Estimates, from a fitted model

# ML-estimated volume per atom [Å³]; ML-estimated formation enthalpy [eV/atom]; ML-estimated modulus of compression [gigapascals]; ML-estimated Young's modulus E [GPa]
NaGdS2O8: 12.4, -2.32, 64, 75
V5Si4W4O22: 10.9, -2.51, 158, 197
In6Se6.92S0.08: 26, -0.58, 42.1, 48.4
Ag6Mo2BrO7F3: 15.2, -1.29, 57, 31.7
Cs4Sn3Te16: 40, -0.51, 15.0, 21.9
In9H10N2: 16.4, 0.07, 25.5, 32.2
KCdS2Au: 26, -0.78, 25.7, 29.8
In2C2O7: 11.3, -1.71, 108, 115